Surrogate-model predictions

[ML-estimated DFT-HSE06] diamond-cubic germanium [Fd-3m], Cu–Sn defect pair (Cu_i–Sn_Ge): binding energy (positive if they attract) (Sn_Ge(0) + Cu_i(+1) → Sn_Ge–Cu_i(+1)) = 0 eV
[estimated DFT-HSE06] cubic scandium oxide [Ia-3], Re–Cl defect pair (Re_Sc–Cl_O) (remark: shallow levels aren't counted): transition level below conduction band (+4/+3) = 4.55 eV
[ML-predicted DFT-HSE06] HfZrO4 [Pc], Cr migration by the interstitial mechanism, ordered ferroelectric, charge 0: migration barrier = 1.71 eV
[ML-estimated DFT-HSE06] alpha-SnO [P4/nmm], Mn on Sn's site next to S on O's site: binding energy (positive if they attract) (Fermi level at the conduction band's bottom) = 0.13 eV
[ML-predicted DFT-HSE06] silicon carbide [P6_3mc], diffusion of interstitial Mg, 4H, q=+2: migration barrier = 2.48 eV
[ML-predicted DFT-HSE06] cubic zinc selenide, H–F defect pair (H_i–F_i) (remark: shallow levels aren't counted): transition level above valence band (0/-2) = 2.32 eV
[surrogate DFT-HSE06] B4 zinc oxide, Te–Cu defect pair (Te_O–Cu_Zn) (remark: shallow levels aren't counted): transition level below conduction band (+2/+1) = 2.21 eV
[surrogate DFT-HSE06] sapphire (alumina), In–B defect pair (In_Al–B_Al) (remark: shallow levels aren't counted): transition level above valence band (-2/-4) = 7.91 eV